A fitted model's guesses

When Pr3Si2 (space group P4/mbm, #127) is calculated with ML-r²SCAN, the plasma frequency ω_p is 2.30 eV.

When Ba6IrBi2 (space group P2_1/c, #14) is calculated with ML-r2SCAN+rVV10, the plasma frequency ω_p is 1.10 eV.

When Sr3Ca4Ag (space group P4/mmm, #123) is calculated with ML-r²SCAN, the plasma frequency ω_p is 3.17 eV.

When ZrTa9Mn4Fe8Pd3 (space group P2/c) is calculated with ML-r²SCAN, the plasma frequency ω_p is 2.17 eV.

We ran ML-r²SCAN on Sc8Sb4Te9S6 (space group Cmm2, #35) and found that its plasma frequency ω_p is 2.61 eV.

We ran ML-r2SCAN, from the Fermi surface on La4Sc (space group Cm, #8) and found that its mean plasma frequency is 2.27 eV.

When Ho7MoIr3Pt7 (space group R3m, #160) is calculated with ML-r²SCAN, the plasma frequency ω_p is 2.46 eV.

We ran ML-r²SCAN on AgBi2Cu3O7 (space group P2/m, #10) and found that its plasma frequency ω_p is 1.45 eV.

We ran ML-r²SCAN on YMgAg4Zr2 (space group R-3m, #166) and found that its plasma frequency ω_p is 3.37 eV.

When ZrPdPt2 (space group Cmcm, #63) is calculated with ML-r²SCAN, the plasma frequency ω_p is 2.59 eV.

When Y18Te2Pd6Rh17 (space group P3, #143) is calculated with ML-r²SCAN, the plasma frequency ω_p is 2.31 eV.

When AgGe2 (space group Pnnm, #58) is calculated with ML-r²SCAN, the plasma frequency ω_p is 6.33 eV.

When Ga2BiMn9 (space group P4/mmm, #123) is calculated with ML-r²SCAN, the plasma frequency ω_p is 3.12 eV.

We ran ML-r²SCAN on Ca10Co2Si5Rh3 (space group P3m1, #156) and found that its plasma frequency ω_p is 2.44 eV.

We ran ML-r²SCAN on HfNbZn6 (space group P4/mmm, #123) and found that its plasma frequency ω_p is 4.05 eV.

When Ca2EuMg3Ge3 (space group Pnma) is calculated with ML-r²SCAN, the plasma frequency ω_p is 0.62 eV.

When TaTi28Cu2W (space group P4/mmm, #123) is calculated with ML-r²SCAN, the plasma frequency ω_p is 2.27 eV.

When NpAl2Ge2 (space group I4/mmm, #139) is calculated with ML-r²SCAN, the plasma frequency ω_p is 3.80 eV.

We ran ML-r²SCAN on Sc2MnSi2 (space group C2/m, #12) and found that its plasma frequency ω_p is 1.20 eV.

We ran ML-r²SCAN on TiUP2 (space group Amm2, #38) and found that its plasma frequency ω_p is 1.96 eV.

When TcCo2B (space group Cmcm, #63) is calculated with ML-r²SCAN, the plasma frequency ω_p is 3.12 eV.

We ran ML-r²SCAN on LaNiGa2 (space group Cmcm) and found that its plasma frequency ω_p is 3.76 eV.

We ran ML-r²SCAN on Nb32Ge15B (space group Cm, #8) and found that its plasma frequency ω_p is 2.52 eV.

When Sn3Bi2SbPd4Au8 (space group Imm2, #44) is calculated with ML-r²SCAN, the plasma frequency ω_p is 4.51 eV.

When Ca3Mg4Pt4 (space group Immm) is calculated with ML-r²SCAN, the plasma frequency ω_p is 3.93 eV.

When La8AlZr2 (space group C2/m, #12) is calculated with ML-r²SCAN, the plasma frequency ω_p is 2.40 eV.

We ran ML-r²SCAN on Ca6Ag2AuN (space group P2_1/c, #14) and found that its plasma frequency ω_p is 2.36 eV.

When Sr2Ca3Ga4 (space group P2_1/c, #14) is calculated with ML-r²SCAN, the plasma frequency ω_p is 1.85 eV.

When CoIn (space group C2/m) is calculated with ML-r²SCAN, the plasma frequency ω_p is 3.86 eV.

We ran ML-r²SCAN on LuU4O4Se5 (space group Pm, #6) and found that its plasma frequency ω_p is 0.39 eV.

When Hf5V15AgAu (space group P-3, #147) is calculated with ML-r²SCAN, the plasma frequency ω_p is 1.66 eV.

When V3Ni6Ga (space group P21/m) is calculated with ML-r²SCAN, the plasma frequency ω_p is 1.89 eV.